ML-r2SCAN+U gives Mo3Fe2Ti9O23 (P6_3mc) a heat of formation of -2.82 eV/atom.